Estimated by a model fitted to DFT

ML-r2SCAN+rVV10 run on Pm-3m NbO(100) on Pm-3m ThRh3(111) finished: work of separation W_sep = 3.91 J m-2
ML-r2SCAN+rVV10 run on hexagonal Co (0001) on a cubic InP (111)B substrate (remark: this method failed a lab check: work of separation) finished: work of separation W_sep = 2.7 J m-2
ML-r2SCAN+rVV10 run on hexagonal Co (0001) on a tetragonal Sm2O2Te (101) substrate (remark: this method failed a lab check: work of separation) finished: work of separation W_sep = 1.45 J m-2
ML-r2SCAN+rVV10 run on hexagonal Ti2InN (0001) on a Heusler Co2FeSi (111) substrate finished: work of separation W_sep = 5.3 J m-2